| Compound | Theory | Remark | Valence band step from the second layer to the first layer [eV] |
|---|---|---|---|
| KNb0.75Sb0.25O3/PbZr0.75Hf0.25O3 heterojunction, (001) orientation, at the in-plane lattice constant of LaYO3 | an ML model of a dielectric-dependent hybrid+SOC | this method failed a lab check | -0.5 |